Learned estimates of DFT results for materials that may not exist (not simulated directly).

Calculations on SrRh2Si2 (space group #139) with ML-r²SCAN yield a reflectivity at the dip wavelength of 38 %.